# Learned estimates of DFT results for possibly hypothetical materials (not simulated directly)

When 1L-MoTe2 supported on Sb(0001) is calculated with ML-r2SCAN+rVV10 with HSE06 band edges (remark: this method failed a lab check), the n-type barrier height is 0.35 eV. When monolayer HfSe2 on Au(110) is calculated with ML-r2SCAN+rVV10 with HSE06 band edges (remark: this method failed a lab check), the n-type barrier height is 0.23 eV. When monolayer WSe2 on VSe2 is calculated with ML-r2SCAN+rVV10 with HSE06 band edges (remark: this method failed a lab check), the n-type barrier height is 1.56 eV. When 1L-MoTe2 supported on AuIn2(111) is calculated with ML-r2SCAN+rVV10 with HSE06 band edges (remark: this method failed a lab check), the n-type barrier height is 0.53 eV. When monolayer ZrSe2 on Au(111) is calculated with ML-r2SCAN+rVV10 with HSE06 band edges (remark: this method failed a lab check), the n-type barrier height is 0.26 eV. We ran ML-r2SCAN+rVV10 with HSE06 band edges on 1L-ZrNCl supported on ZrC(100) (remark: this method failed a lab check) and found that its n-type barrier height is 0.05 eV. We ran ML-r2SCAN+rVV10 with HSE06 band edges on 1L-ZrSe2 supported on Td-MoTe2 (remark: this method failed a lab check) and found that its n-type barrier height is 0.24 eV. When 1L-ZrSe2 supported on Ir(110) is calculated with ML-r2SCAN+rVV10 with HSE06 band edges (remark: this method failed a lab check), the n-type barrier height is 0.48 eV. We ran ML-r2SCAN+rVV10 with HSE06 band edges on monolayer MoS2 on Zn(10-10) (remark: this method failed a lab check) and found that its n-type barrier height is 0.47 eV. When monolayer PtSe2 on CoSi2(111) is calculated with ML-r2SCAN+rVV10 with HSE06 band edges (remark: this method failed a lab check), the n-type barrier height is 0.89 eV. We ran ML-r2SCAN+rVV10 with HSE06 band edges on 1L-WSi2N4 supported on TiC(100) (remark: this method failed a lab check) and found that its n-type barrier height is 1.39 eV. When 1L-α-In2Se3 (tetrahedral In down) supported on PtTe2 is calculated with ML-r2SCAN+rVV10 with HSE06 band edges (remark: this method failed a lab check), the n-type barrier height is 0.39 eV. We ran ML-r2SCAN+rVV10 with HSE06 band edges on 1L-MoTe2 supported on Ti2CCl2 (remark: this method failed a lab check) and found that its n-type barrier height is 0.96 eV. When 1L-α-In2Se3 (octahedral In down) supported on Fe(110) is calculated with ML-r2SCAN+rVV10 with HSE06 band edges (remark: this method failed a lab check), the n-type barrier height is 0.01 eV. When 1L-ZrS3 supported on HfSiS is calculated with ML-r2SCAN+rVV10 with HSE06 band edges (remark: this method failed a lab check), the n-type barrier height is 0.19 eV. When monolayer GeSe on Td-WTe2 is calculated with ML-r2SCAN+rVV10 with HSE06 band edges (remark: this method failed a lab check), the n-type barrier height is 1.45 eV.